According to ML-r²SCAN, Pd₃As₂P₄ (Pbca) has an incompressibility of 122 GPa. At the ML-r2SCAN with HSE06 band edges level, a zinc-site vacancy in ZnGe₃₂As₁₂P₂ (C2/c) (in the growth limit that most favours this defect) (remark: further charges may be stable) shows a formation energy for E_F in the middle of the band gap of 0.99 eV. At the ML-G0W0 with spin-orbit coupling level, the lithium zirconium ruthenium antimonide LiZrRuSb (F-43m) shows an estimated band-gap energy of 1.30 eV. According to ML-r2SCAN with HSE06 band edges, indium replacing zirconium in zirconium oxide ZrO₂ (P4₂/nmc) (remark: further charges may be stable) has an acceptor ionization energy (0/-) of 0.97 eV. According to ML-r2SCAN+rVV10 with HSE06 band edges, Pb on K's site in K2SiS3 (P-1) (remark: further charges may be stable) has an E(+/0) - E_VBM of 2.74 eV. According to ML-r²SCAN, a (110)-oriented surface of AlCdBO₄ (I-4) has an ionisation energy of 7.00 eV. At the ML-r²SCAN level, a (10-13)-oriented surface of Li₃Ni intermetallic (P6₃/mmc) shows a work function of 2.87 eV. At the ML-r2SCAN+rVV10 level, KTcO2F4 (P-421m) shows a formation energy from the elements of -2.29 eV/atom. According to an ML model of the study of a defect (r2SCAN, against HSE06's band edges), hydrogen in an interstitial position in PdSrTeO₆ (P-31c) (remark: further charges may be stable) has a formation energy of the defect with the Fermi level at mid-gap, under growth conditions that favour it of 0.64 eV. At the ML-r²SCAN level, EuBN₂ (R-3c) shows an incompressibility of 131 GPa. At the ML-r²SCAN level, Cr3Ta on amorphous Al2O3 with 7 O/nm² between them (remark: a learned potential made the glass; this method failed a lab check) shows an effective metal work function of 4.75 eV. At the ML-r²SCAN level, CsLi17VSb5S24 (P1) (at 300 K) shows a lattice thermal conductivity without isotope scattering of 0.93 W/m·K.